monoclinic LiPuO<sub>4</sub> (P2<sub>1</sub>/c) was studied in ML-r2SCAN meta-GGA, where its hole mass equals 3.7 m_e.
Within ML-r2SCAN meta-GGA, La2AgSb3O11 (Pn-3) is found to have a hole mass of 10.1 m_e.
CoGa2O4 (Imma) was studied in ML-r²SCAN+U, where its hole mass equals 2.75 m_e.
Within ML-r²SCAN+rVV10, without spin-orbit coupling, averaged at 300 K, over all directions, triclinic C<sub>3</sub>H<sub>4</sub>ON<sub>2</sub>S (P-1) is found to have a mean hole mass of 4.9 mₑ.
Within ML-r²SCAN+rVV10, triclinic CaS<sub>2</sub>O<sub>3</sub>·6H<sub>2</sub>O (P-1) is found to have a hole mass of 14.6 m_e.
Within ML-r²SCAN+U, monoclinic LaMnZnCrAg<sub>2</sub>O<sub>8</sub> (Pm) is found to have a hole mass of 3.21 m_e.
Ag3TaSe2S2 (Fmm2) was studied in ML-r²SCAN+rVV10, where its hole mass equals 0.77 m_e.
Within ML-r²SCAN+rVV10, triclinic C<sub>5</sub>H<sub>5</sub>AuClSO (P-1) is found to have a hole mass of 3.9 m_e.
Within ML-r²SCAN+rVV10, NaLiHg3Se2S2 (Pbca) is found to have a hole mass of 1.27 m_e.
Within ML-r²SCAN+U, rhombohedral ZrV<sub>2</sub>O<sub>6</sub> (R-3m) is found to have a hole mass of 3.9 m_e.
Within ML-r2SCAN meta-GGA, tetragonal BaCe<sub>2</sub>ZnSe<sub>5</sub> (I4/mcm) is found to have a hole mass of 21.6 m_e.
monoclinic CsNi(SeO<sub>4</sub>)F·2H<sub>2</sub>O (P2<sub>1</sub>/m) was studied in ML-r²SCAN+U, where its hole mass equals 10.0 m_e.